formula & symmetry & functional & result \\
\hline
Ba$_{2}$Y$_{5}$Ag$_{3}$Te$_{3}$S$_{8}$ & P$\bar{1}$ & ML-DFT-r2SCAN & high-frequency relative permittivity 6.73 \\
c-BN(001) covered by Au$_{3}$Cu & - & ML-DFT-r2SCAN & interface energy E$_{int}$ 4.88 J/m^2 \\